Estimated by a model fitted to DFT

According to estimated HSE06, a complex of a C_O substitution and a Mo_Ga substitution in β-Ga2O3 has a binding energy for C_O(0) + Mo_Ga(+1) → C_O–Mo_Ga(+1) of 0.66 eV.
According to ML-HSE06, the Na_i-P_i pair in zinc-blende GaP has a binding energy (positive if they attract) (Fermi level at the conduction band's bottom) of 0.88 eV.
According to ML-predicted HSE06, Lu on Ga's site next to N on Ga's site in wurtzite GaN has a binding energy (Fermi level at mid-gap) of 0.67 eV.
According to surrogate HSE06, an extra Cl atom between lattice sites and an interstitial Y atom on neighbouring sites in cubic Y2O3 (Ia-3) has a binding energy of the +2 complex of 1.29 eV.
According to ML-HSE06, the N_O substitutional defect in the first coordination shell of the O vacancy in monoclinic HfO2 (P21/c) has a binding energy (positive if they attract) (N_O(-1) + v_O(-1) → N_O–v_O(-2)) of -0.17 eV.
According to ML-HSE06, C at a B site next to W in place of one B atom in bulk hexagonal BN has a binding energy at E_F = the conduction band's bottom of 1.24 eV.
At the ML-predicted HSE06 level, a nearest-neighbor pair of Te at an O site and Ca substituting for Zn in wurtzite ZnO shows a stabilization energy of the pair in Ca_Zn(0) + Te_O(+2) → Ca_Zn–Te_O(+2) of 0.31 eV.
At the surrogate HSE06 level, Cl on C's site next to Na on C's site in 4H-SiC (P63mc) shows a binding energy (positive if they attract) (Cl_C(+1) + Na_C(-2) → Cl_C–Na_C(-1)) of 1.87 eV.